Within ML-r2SCAN+rVV10 shifted to the HSE06 gap, C$_{8}$H$_{7}$PuO$_{2}$Tc (space group P$\bar{1}$) is found to have an estimated onset–gap separation (E$_{onset}$ − E$_{gap}$) of 0.037 eV.
Cs$_{8}$H$_{5}$F$_{3}$ (space group R$\bar{3}$m) was studied in ML-r2SCAN+rVV10 shifted to the HSE06 gap, where its estimated onset–gap separation (E$_{onset}$ − E$_{gap}$) equals 0.100 eV.
Within ML-r2SCAN+rVV10 shifted to the HSE06 gap, the cesium rubidium beryllium bromide Cs$_{3}$Rb$_{3}$BeBr$_{8}$ (space group R$\bar{3}$m) is found to have an estimated onset–gap separation (E$_{onset}$ − E$_{gap}$) of 0.125 eV.
Within ML-r2SCAN+rVV10 shifted to the HSE06 gap, ZnInPTe (space group P$\bar{3}$) is found to have an estimated onset–gap separation (E$_{onset}$ − E$_{gap}$) of 0.113 eV.